Machine-learning estimates, not calculations

Calculations on YNi<sub>2</sub>(110) deposited on Ba<sub>5</sub>Nb<sub>4</sub>O<sub>15</sub>(0001) with ML-predicted r²SCAN+rVV10 (remark: this method failed a lab check: work of separation) yield a work of separation of 1.46 J/m².
Calculations on NbC(100) deposited on Ni<sub>3</sub>Si(100) with ML-predicted r²SCAN+rVV10 yield a work of separation of 3.6 J/m².
With ML-predicted r²SCAN+rVV10, we obtain for hexagonal Co(10-11) deposited on HfSiO<sub>4</sub>(100) (remark: this method failed a lab check: work of separation) a work of separation of 0.95 J/m².
Calculations on ZnSnF<sub>6</sub>(01-12) deposited on InPO<sub>4</sub>(011) with ML-predicted r²SCAN+rVV10 yield a work of separation of 0.99 J/m².
With ML-predicted r²SCAN+rVV10, we obtain for Cu<sub>2</sub>ZnGeTe<sub>4</sub>(001) deposited on Ge(100) a work of separation of 1.1 J/m².
With ML-predicted r²SCAN+rVV10, we obtain for P4/mmm FePt(100) on Pnma CaTiO3(010) (remark: this method failed a lab check: work of separation) a work of separation of 2.25 J/m².
With ML-predicted r²SCAN+rVV10, we obtain for LaGa<sub>2</sub>(10-11) deposited on RuSi(110) (remark: this method failed a lab check: work of separation) a work of separation of 2.7 J/m².
With ML-predicted r²SCAN+rVV10, we obtain for P213 CoSi(100) on P-6m2 WC(10-10) a work of separation of 4.05 J/m².
Calculations on Pm-3m TiIr3(110) on Fm-3m RbI(110) with ML-predicted r²SCAN+rVV10 (remark: this method failed a lab check: work of separation) yield a work of separation of 0.65 J/m².
Calculations on Fm-3m ThP(100) on Fd-3m MgSc2S4(110) with ML-predicted r²SCAN+rVV10 (remark: this method failed a lab check: work of separation) yield a work of separation of 0.95 J/m².
Calculations on Fm-3m TaN(100) on F-43m ZnSe(110) with ML-predicted r²SCAN+rVV10 (remark: this method failed a lab check: work of separation) yield a work of separation of 0.84 J/m².
Calculations on NbRh<sub>3</sub>(110) deposited on cubic LaAlO<sub>3</sub>(110) with ML-predicted r²SCAN+rVV10 (remark: this method failed a lab check: work of separation) yield a work of separation of 2.41 J/m².
Calculations on NbGe<sub>2</sub>(0001) deposited on CuTe(001) with ML-predicted r²SCAN+rVV10 yield a work of separation of 0.89 J/m².
With ML-predicted r²SCAN+rVV10, we obtain for Mo<sub>5</sub>Si<sub>3</sub>(110) deposited on TlSbTe<sub>2</sub>(10-14) (remark: this method failed a lab check: work of separation) a work of separation of 2.26 J/m².
With ML-predicted r²SCAN+rVV10, we obtain for P63/mmc Hf(0001) on Pnma CsPbBr3(010) (remark: this method failed a lab check: work of separation) a work of separation of 1.92 J/m².
Calculations on P63/mmc Re(0001) on Pm-3m Pd3Sn(100) with ML-predicted r²SCAN+rVV10 yield a work of separation of 4.25 J/m².
Calculations on La<sub>2</sub>BiO<sub>2</sub>(101) deposited on Ta<sub>2</sub>Si(101) with ML-predicted r²SCAN+rVV10 yield a work of separation of 1.88 J/m².
Calculations on a film of Pb(111) on antifluorite-type Li<sub>2</sub>O(110) with ML-predicted r²SCAN+rVV10 (remark: this method failed a lab check: a work of adhesion's change between two substrates) yield a work of separation of 0.51 J/m².
With ML-predicted r²SCAN+rVV10, we obtain for NbGe<sub>2</sub>(0001) deposited on Ir(111) a work of separation of 4.44 J/m².
With ML-predicted r²SCAN+rVV10, we obtain for RbSmS<sub>2</sub>(10-14) deposited on RbLuS<sub>2</sub>(10-14) a work of separation of 1 J/m².
Calculations on P21/c TaON(100) on Pca21 ZrO2(100) with ML-predicted r²SCAN+rVV10 yield a work of separation of 3.02 J/m².
Calculations on bcc W(111) deposited on TeO<sub>2</sub>(110) with ML-predicted r²SCAN+rVV10 (remark: this method failed a lab check: work of separation) yield a work of separation of 3.02 J/m².
Calculations on TaNi<sub>3</sub>(100) deposited on Ag<sub>3</sub>Sn(100) with ML-predicted r²SCAN+rVV10 yield a work of separation of 2.87 J/m².
With ML-predicted r²SCAN+rVV10, we obtain for Au(100) deposited on KH(110) (remark: this method failed a lab check: work of separation) a work of separation of 1.15 J/m².
With ML-predicted r²SCAN+rVV10, we obtain for GdNbO<sub>4</sub>(110) deposited on KErTe<sub>2</sub>(10-14) a work of separation of 0.79 J/m².
With ML-predicted r²SCAN+rVV10, we obtain for FePt(101) deposited on MgAg(110) a work of separation of 3.09 J/m².
Calculations on CuGaO<sub>2</sub>(01-12) deposited on tetragonal BaTiO<sub>3</sub>(100) with ML-predicted r²SCAN+rVV10 yield a work of separation of 0.87 J/m².
Calculations on Mo<sub>3</sub>Ge(111) deposited on TiTe<sub>2</sub>(0001) with ML-predicted r²SCAN+rVV10 yield a work of separation of 1.73 J/m².
Calculations on Pm-3m ThTe(110) on F-43m BeS(110) with ML-predicted r²SCAN+rVV10 (remark: this method failed a lab check: work of separation) yield a work of separation of 0.64 J/m².
With ML-predicted r²SCAN+rVV10, we obtain for Mo(110) deposited on As(0001) a work of separation of 2.18 J/m².
Calculations on NbRu(110) deposited on LaCu<sub>2</sub>(10-11) with ML-predicted r²SCAN+rVV10 yield a work of separation of 3.31 J/m².
With ML-predicted r²SCAN+rVV10, we obtain for BiOF(001) deposited on MgI<sub>2</sub>(0001) a work of separation of 0.25 J/m².